However they are worded, all statements below give machine-learned estimates of the named method's results, not calculations or measurements. Some random noise has been added.

Within estimated HSE06 hybrid DFT, the association energy for neutral pair from neutral constituents (energy released on pairing) for palladium at an interstitial site adjacent to sulfur at an interstitial site (Pd_i–S_i) in Si (silicon) comes to 0.9 eV.
Next is In(101) bonded to Nb-terminated Nb2AlC(0001) with Cr at 13.4 atoms per nm² in between (remark: not checked against measurements), where estimated r2SCAN meta-GGA puts the impurity-modified work of separation at about 2.8 J/m².
Modelling the Sr_Ge–Ga_Ge complex in Ge with estimated HSE06 hybrid DFT, one finds that the E_b (> 0 is attractive) for neutral defects is 0.70 eV.
Going by estimated HSE06 hybrid DFT, the Eb (neutral pair from neutral constituents, energy released on pairing) for a Cu–O defect pair (Cu(i)–O(Ge)) in Ge should be 1.4 eV.
Question: For C-terminated WC(0001) coated with Ca(111), with 6.3 B atoms per square nanometre at the boundary (remark: not checked against measurements), what is the relaxed work of adhesion in estimated r2SCAN meta-GGA? Answer: 3.3 J/m².
Method: estimated HSE06 hybrid DFT; property: binding energy (positive if they attract) (between neutral defects); structure: the complex formed by an oxygen vacancy and a hydrogen substitutional on oxygen (V_O–H_O) in cuprite red copper oxide; value: 0.4 eV.
For Cr(110) on Ta2C(0001) with Cl at a dose of 6.5e14 cm^-2 trapped beneath the film (remark: this method has passed no lab check, and failed one on pairs that react), the impurity-modified work of separation expected from estimated r2SCAN+rVV10 is 0.96 J/m².
Estimated r2SCAN meta-GGA predicts the solute segregation energy (energy with the dopant at its preferred interface site less that with it in the semiconductor) for the N_Si substitutional defect at the junction of ScRu (relaxed from COD 1523180) and Si(111) (remark: an idealized interface) to be -2.8 eV.
Our estimated r2SCAN meta-GGA estimate of the work of adhesion (energy per area to part the interface into relaxed surfaces, leaving the impurity where the energy is lower) for MoO2(-101) coated with Ru(0001), with 7.4e14 atoms/cm² of C at the boundary (remark: not checked against measurements) is about 0.79 J/m².
Note on a nearest-neighbor $\mathrm{O_{P}}$–$\mathrm{Ti_{In}}$ pair in zinc-blende indium monophosphide (F-43m): binding energy (positive if they attract) (between neutral defects) with estimated HSE06 hybrid DFT is 0.6 eV.
Estimated HSE06 hybrid DFT puts the binding energy Eb (energy cost of separating the pair) for neutral pair from neutral constituents for a Zr interstitial complexed with a vacant O site in sinoite (disilicon dinitride oxide) at 2.83 eV.
